Estimates for ideal, clean interfaces

Pt2Si(101)/SrGeTeO6(11-20) stack by estimated r2SCAN+rVV10 (remark: this method failed a lab check: work of separation) => ideal work of separation 1.5 J m⁻²
ZrIr3(110)/MoC(11-20) stack by estimated r2SCAN+rVV10 => ideal work of separation 5.2 J m⁻²
V2AlC(0001)/TaB2(10-11) stack by estimated r2SCAN+rVV10 => ideal work of separation 4.62 J m⁻²
Ba2Nb5O9(001)/LaS(100) stack by estimated r2SCAN+rVV10 => ideal work of separation 2.13 J m⁻²
cubic CdSe(110)/CuGaS2(110) stack by estimated r2SCAN+rVV10 => ideal work of separation 0.46 J m⁻²
Pb(001) on Nb2C(01−11) (anti-CdI2 structure) by estimated r2SCAN+rVV10 (remark: this method has passed no lab check, and failed one on pairs that react) => ideal work of separation 1.77 J m⁻²
P42/mnm IrO2(110) on Fm-3m Al(110) by estimated r2SCAN+rVV10 => ideal work of separation 3.62 J m⁻²
Pt3Sn(111) deposited on GaPO4(01−12) by estimated r2SCAN+rVV10 (remark: this method failed a lab check: a work of adhesion's change between two substrates) => ideal work of separation 0.89 J m⁻²
WP2(021)/K(110) stack by estimated r2SCAN+rVV10 => ideal work of separation 1.51 J m⁻²
Pm-3m TbZn(111) on Pm-3m BaZrO3(100) by estimated r2SCAN+rVV10 (remark: this method failed a lab check: work of separation) => ideal work of separation 1.96 J m⁻²
Rh(111)/HfN(100) stack by estimated r2SCAN+rVV10 => ideal work of separation 4.02 J m⁻²
CrO2(101)/InVO4(010) stack by estimated r2SCAN+rVV10 (remark: this method failed a lab check: work of separation) => ideal work of separation 1.35 J m⁻²
Nb3S4(10-10)/Co2FeAl(110) stack by estimated r2SCAN+rVV10 => ideal work of separation 1.98 J m⁻²
I41/amd YSi2(103) on R-3m RbLuSe2(10-14) by estimated r2SCAN+rVV10 (remark: this method failed a lab check: work of separation) => ideal work of separation 0.73 J m⁻²
I4/mmm Bi2O2Se(103) on R-3m KLuS2(10-14) by estimated r2SCAN+rVV10 => ideal work of separation 1.02 J m⁻²
Ti2AlC(0001)/Y5Si3(0001) stack by estimated r2SCAN+rVV10 => ideal work of separation 3.13 J m⁻²
LaPb3(111)/hexagonal La(0001) stack by estimated r2SCAN+rVV10 => ideal work of separation 1.74 J m⁻²
TaN(11-20) [P-6m2]/Mo3B2(100) stack by estimated r2SCAN+rVV10 => ideal work of separation 3.97 J m⁻²
Cu(001) deposited on SrVO3(110) by estimated r2SCAN+rVV10 (remark: this method has passed no lab check, and failed one on pairs that react) => ideal work of separation 1.15 J m⁻²
Fm-3m Ir(111) on P-62m Pd2Si(11-21) by estimated r2SCAN+rVV10 => ideal work of separation 4.3 J m⁻²
Fd-3m Co3O4(110) on Pnnm InS(100) by estimated r2SCAN+rVV10 => ideal work of separation 0.97 J m⁻²
Hf5Si3(10-10)/WS2(0001) stack by estimated r2SCAN+rVV10 (remark: this method failed a lab check: work of separation) => ideal work of separation 1.81 J m⁻²
Fm-3m Ar(111) on P63mc CuI(10-10) by estimated r2SCAN+rVV10 => ideal work of separation 0.13 J m⁻²
Pm-3m ZrRh3(111) on Im-3m Na(110) by estimated r2SCAN+rVV10 => ideal work of separation 1.51 J m⁻²
Cmcm ZrTe5(021) on P-31m BaSb2O6(10-11) by estimated r2SCAN+rVV10 (remark: this method failed a lab check: work of separation) => ideal work of separation 0.22 J m⁻²
Ni3N(0001)/Co2MnSi(111) stack by estimated r2SCAN+rVV10 => ideal work of separation 4.24 J m⁻²
NbC(100)/TaSi2(0001) stack by estimated r2SCAN+rVV10 => ideal work of separation 2.44 J m⁻²
Zr(0001) on PbF2(110) (fluorite structure) by estimated r2SCAN+rVV10 (remark: this method failed a lab check: a work of adhesion's change between two substrates) => ideal work of separation 2.48 J m⁻²
Mg(10-10)/tetragonal ZrO2(101) stack by estimated r2SCAN+rVV10 (remark: this method failed a lab check: work of separation) => ideal work of separation 0.91 J m⁻²
SrNb4O6(001)/Nb(100) stack by estimated r2SCAN+rVV10 => ideal work of separation 2.25 J m⁻²
LaRh(010)/Y2BiO2(101) stack by estimated r2SCAN+rVV10 => ideal work of separation 1.23 J m⁻²
Hf5Si3(0001)/Ir(100) stack by estimated r2SCAN+rVV10 => ideal work of separation 5.47 J m⁻²